Compound, Space group, Case, Theory, Remark, Result
O4 Pr1 Sc1 (201) surface, Cm, -, ML-r²SCAN+rVV10, -, specific surface energy 1.09 J/m2
Nd2Cu2Hg, Cmmm, -, ML-r²SCAN, -, shear modulus G 19.4 GPa
"Si0.125Ge0.875/In0.125Al0.625Ga0.25As0.4375Sb0.5625 interface, strained to In0.5625Al0.4375P (001)", -, -, ML-HSE06 + spin-orbit coupling, this method failed a lab check, conduction band offset (second layer relative to the first layer) 0.22 eV
Au2 Mg1 Ni1 O6, C2/c, "V_O^{0}, O-rich limit", ML-r²SCAN, -, formation energy 1.12 eV
Hf5Si3 deposited on InAlAs2 (110), -, -, ML-r²SCAN, -, specific interface energy γi 0.69 J/m2
Pt5 Ti1 Zn2, I4/mmm, -, ML-r²SCAN, -, free-carrier plasma frequency 3.36 eV
Ti5Te, Cmmm, -, ML-r²SCAN, -, predicted bandgap energy 0.00 eV
a-S47As33Te20, -, -, ML-r²SCAN+D3, a learned potential made the glass, formation energy per atom (ΔEf) -0.01 eV/atom
Cr3MoP8, Cm, -, ML-r²SCAN+rVV10, -, predicted bandgap energy 0.00 eV
Ca6FeRh3O12, R32, -, ML-r²SCAN+U and HSE06, -, electronic part of the relative permittivity (εel) 4.70
LaInTe2, I41/amd, (310) surface, ML-r²SCAN, -, E_vac − E_VBM 4.10 eV
SrZn2Sn2, C2/m, (40-1) surface, ML-RPBE, -, RPBE adsorption energy of O -0.43 eV